{"formula": "CuFe2KS4", "sg": "#9", "case": "Vac_Cu", "xc": "ML-DFT-HSE06", "remark": "further charges may be stable", "(0/-1) defect level above the top of the valence band [eV]": 0.3}
{"formula": "Ca3Al2Cl12", "sg": "Pnnm", "case": "Cl vacancy", "xc": "ML-DFT-HSE06", "remark": "further charges may be stable", "(0/-1) defect level above the top of the valence band [eV]": 5.4}
{"formula": "GeTe4Zr", "sg": "#36", "case": "Sb_Te", "xc": "ML-r2SCAN+rVV10 with HSE06 band edges", "remark": "further charges may be stable", "(0/-1) defect level above the top of the valence band [eV]": 0.0}
{"formula": "Ag2S4SnZn", "sg": "#31", "case": "Ru_S", "xc": "ML-DFT-HSE06", "remark": "further charges may be stable", "(0/-1) defect level above the top of the valence band [eV]": 1.2}
{"formula": "Na6TaSbS8", "sg": "P-4", "case": "Sb on Na's site", "xc": "ML-r2SCAN+rVV10 with HSE06 band edges", "remark": "further charges may be stable", "(0/-1) defect level above the top of the valence band [eV]": 2.5}
{"formula": "BaSi(PO4)2", "sg": "C2/m", "case": "K on Ba's site", "xc": "ML-DD-RSH-CAM", "remark": "further charges may be stable", "(0/-1) defect level above the top of the valence band [eV]": 2.0}
{"formula": "Al2O7Si2", "sg": "#162", "case": "N_O", "xc": "ML-r2SCAN with HSE06 band edges", "remark": "further charges may be stable", "(0/-1) defect level above the top of the valence band [eV]": 3.2}
{"formula": "O3SnSr", "sg": "#140", "case": "Li_Sr", "xc": "ML-r2SCAN with HSE06 band edges", "remark": "further charges may be stable", "(0/-1) defect level above the top of the valence band [eV]": 0.9}
{"formula": "NbON", "sg": "P21/c", "case": "Ru on Nb's site", "xc": "ML-DFT-HSE06", "remark": "further charges may be stable", "(0/-1) defect level above the top of the valence band [eV]": 1.4}
{"formula": "P4Sr3", "sg": "#43", "case": "Si_P", "xc": "ML-DD-RSH-CAM", "remark": "further charges may be stable", "(0/-1) defect level above the top of the valence band [eV]": 0.9}
{"formula": "ordered In0.875Al0.125P", "sg": "#216", "case": "P_i", "xc": "ML-r2SCAN+rVV10 with HSE06 band edges", "remark": "further charges may be stable", "(0/-1) defect level above the top of the valence band [eV]": 1.2}
{"formula": "InP", "sg": "#216", "case": "Sc_In", "xc": "ML-r2SCAN+rVV10 with HSE06 band edges", "remark": "further charges may be stable", "(0/-1) defect level above the top of the valence band [eV]": 1.9}